Learned estimates of DFT results (not first-principles results):

Ba2SmMgN3 (Pnma), neutral N vacancy, N-rich by ML-r2SCAN meta-GGA → E_f 2.34 eV
Sb2AlV2As3Se2 (Imm2), (010) face by ML-r2SCAN meta-GGA → vacuum work function 4.84 eV
IrGa/AlGaN2(0001) Schottky contact by ML-r2SCAN meta-GGA → interfacial energy 1.42 J/m2
Fd-3m YIr2(111) on P-6m2 MoP(10-10) by ML-r²SCAN+rVV10 (remark: this method failed a lab check) → work per unit area to separate the interface into two free surfaces 3.62 J/m2